At the ML-r2SCAN level, crystalline TiPbN2 on top of HfO2, interfacial oxygen 7 nm⁻² (remark: a learned potential made the glass; this method failed a lab check) shows an effective work function (EWF) of 4.98 eV. According to ML-r2SCAN with HSE06's shift, glassy Ga–As–Te (20 at.% Ga, 25 at.% As and 55 at.% Te) (remark: a learned potential made the glass; this method failed a lab check) has a predicted Tauc optical gap of 0.78 eV. At the ML-r2SCAN level, PtGa2 on Si(001), with segregated Au shows an interfacial energy of 0.76 J/m2. At the ML-r2SCAN+U level, a neutral missing Cr atom (v_Cr) in CuCrF8 (space group No. 63) (Cr-rich) shows a defect formation energy of 12.85 eV. At the ML-r2SCAN level, Ag3Zr on top of SiO2 (remark: a learned potential made the glass; this method failed a lab check) shows an effective work function (EWF) of 3.89 eV. According to ML-r2SCAN, ordered Mg0.5Zn0.5Ti2Pd7 (space group No. 139) has a free-carrier plasma frequency of 2.96 eV. At the ML-r2SCAN level, amorphous SiO2/HfO2 with an oxide layer of 75% Ba and 25% Cs (remark: a learned potential made the glass; this method failed a lab check; the HfO2 is largely crystalline) shows a change in threshold voltage of -1.566 V. At the ML-r2SCAN+rVV10 level, CuAu(101) on ZrO2(001) (baddeleyite structure) (remark: this method failed a lab check) shows a W_sep of 0.96 J/m2. At the ML-r2SCAN level, TlFeF4(100) (space group No. 11) (from the bulk band edges) shows an ionization potential of 6.42 eV. According to ML-r2SCAN with HSE06 band edges, a Sc antisite on the Ga site (Sc_Ga) in ScGaO3 (space group No. 167) (remark: further charges may be stable) has a (-1/0) defect level above the top of the valence band of 5.71 eV. According to ML-r2SCAN with HSE06 band edges, 4H-SiC(0001) with a Sc3FeC4 overlayer (remark: this method failed a lab check) has an n-type Schottky barrier height of 1.33 eV. At the ML-r2SCAN+rVV10 level, an Im-3m Cs(110)/Pnma GeS(100) junction (remark: this method failed a lab check) shows a W_sep of 0.58 J/m2. According to ML-r2SCAN+rVV10, HgZn2SeS2 (space group Cmc21) (remark: without LO-TO splitting) has a highest-frequency Γ mode without LO–TO splitting of 313 cm⁻¹. According to ML-r2SCAN, averaged at 300 K, over all directions, Mg4HfN4 (space group No. 10) has a mean hole effective mass mh* of 1.53 m0. At the ML-r2SCAN level, the a-SiO2/a-HfO2 heterostructure with a ternary oxide interlayer of 50 cation% Y and 50 cation% Na (remark: a learned potential made the glass; this method failed a lab check; the HfO2 is largely crystalline) shows a change in threshold voltage of -1.092 V. At the ML-r2SCAN+rVV10 level, glassy Ge–Te–Se (42 at.% Ge, 15 at.% Te and 43 at.% Se) (remark: a learned potential made the glass) shows an energy of formation ΔEf of -0.10 eV per atom. According to ML-r2SCAN, Ca2NiSnAs3Pd3 (space group P-3m1) has a free-carrier plasma frequency of 4.23 eV. According to an ML model of the study of a defect (r2SCAN, against HSE06's band edges), interstitial O in GaAl3O6 (space group P-1) (remark: further charges may be stable) has a ΔEf of the defect at midgap under optimal growth conditions for its formation of 3.44 eV. At the ML-r2SCAN+rVV10 level, glassy Si4H (2.229 g/cc) (remark: a learned potential made the glass) shows an energy of formation ΔEf of 0.25 eV per atom. According to ML-r2SCAN+rVV10 with HSE06 band edges, Pd(111)/Ca-terminated orthorhombic perovskite-structured CaZrO3(010) has an n-type Schottky barrier height of 2.70 eV. At the ML-r2SCAN+rVV10 level, Fr2SnAs2S6 (space group No. 164) shows a conduction-band effective mass of 0.32 m0. According to ML-r2SCAN, melt-quenched amorphous W–Si (84 at.% W and 16 at.% Si) (remark: a learned potential made the glass; the modulus is about 15% above a fully relaxed glass's) has a modulus of elasticity of 232 GPa. At the ML-HSE06 level, a neutral missing O atom (v_O) in Ag2HgP2O7 (space group No. 2) (O-rich) shows a defect formation energy of 2.83 eV. According to ML-r2SCAN with hybrid band edges, the Ta0.9Dy0.1O2.4/4H-SiC insulator-semiconductor interface (remark: a learned potential made the glass; this method failed a lab check; 4f levels left out) has an electron tunneling barrier of 0.34 eV.